Values estimated by a neural network for known or invented materials:

We ran ML-r2SCAN+rVV10 on the AlGaAs2(112) [P-4m2] [zincblende (110)]/Cu3Sn(100) [Pmmn] interface (remark: this method failed a lab check) and found that its work per unit area to separate the interface into two free surfaces is 1.33 J/m².

When the C(110) [Fd-3m]/Cu3VS4(110) [P-43m] interface is calculated with ML-r2SCAN+rVV10 (remark: this method failed a lab check), the work per unit area to separate the interface into two free surfaces is 1.30 J/m².

When the Sr2TiO4(001) [I4/mmm]/SrCN2(01-12) [R-3m] interface is calculated with ML-r2SCAN+rVV10 (remark: this method failed a lab check), the work per unit area to separate the interface into two free surfaces is 0.75 J/m².

When the BaTe(100) [Fm-3m]/AlSb(110) [F-43m] interface is calculated with ML-r2SCAN+rVV10 (remark: this method failed a lab check), the work per unit area to separate the interface into two free surfaces is 0.37 J/m².

When the PtSb(10-11) [P6_3/mmc]/AgInTe2(001) [I-42d] interface is calculated with ML-r2SCAN+rVV10 (remark: this method failed a lab check), the work per unit area to separate the interface into two free surfaces is 1.32 J/m².

When the V2AlC(0001) [P6_3/mmc]/NbBO4(110) [I4_1/amd] interface is calculated with ML-r2SCAN+rVV10 (remark: this method failed a lab check), the work per unit area to separate the interface into two free surfaces is 3.23 J/m².

We ran ML-r2SCAN+rVV10 on P-3m1 SrMg2Sb2(0001) on Pnma BaH2(100) (remark: this method failed a lab check) and found that its work per unit area to separate the interface into two free surfaces is 0.88 J/m².

When the ZrTe(10-10) [P-6m2]/Ca3SnO(110) [Pm-3m] interface is calculated with ML-r2SCAN+rVV10 (remark: this method failed a lab check), the work per unit area to separate the interface into two free surfaces is 0.84 J/m².

We ran ML-r2SCAN+rVV10 on the NiSb2(101) [Pnnm]/Cu2ZnSnS4(100) [I-4] interface (remark: this method failed a lab check) and found that its work per unit area to separate the interface into two free surfaces is 0.92 J/m².

We ran ML-r2SCAN+rVV10 on the TbMg(111) [Pm-3m]/BaMg2Sb2(0001) [P-3m1] interface (remark: this method failed a lab check) and found that its work per unit area to separate the interface into two free surfaces is 1.69 J/m².

When Pm-3m PbTiO3(100) on Fm-3m TaN(100), fit 2 is calculated with ML-r2SCAN+rVV10 (remark: this method failed a lab check), the work per unit area to separate the interface into two free surfaces is 2.25 J/m².

When the Bi4Se3(0001) [R-3m]/NbP(101) [I4_1md] interface, lattice match 2 is calculated with ML-r2SCAN+rVV10 (remark: this method failed a lab check), the work per unit area to separate the interface into two free surfaces is 1.36 J/m².

When the InSe(0001) [R3m]/TiPtGe(100) [F-43m] interface is calculated with ML-r2SCAN+rVV10 (remark: this method failed a lab check), the work per unit area to separate the interface into two free surfaces is 0.93 J/m².

When the Mg3BN3(10-12) [P6_3/mmc]/SrIn2O4(001) [Pnma] interface is calculated with ML-r2SCAN+rVV10 (remark: this method failed a lab check), the work per unit area to separate the interface into two free surfaces is 1.94 J/m².

We ran ML-r2SCAN+rVV10 on the V6Si5(110) [Ibam]/4H SiC(11-20) interface (remark: this method failed a lab check) and found that its work per unit area to separate the interface into two free surfaces is 3.22 J/m².

When the Cu3Ge(001) [Pmmn]/La2O3(0001) [P-3m1] interface is calculated with ML-r2SCAN+rVV10 (remark: this method failed a lab check), the work per unit area to separate the interface into two free surfaces is 0.88 J/m².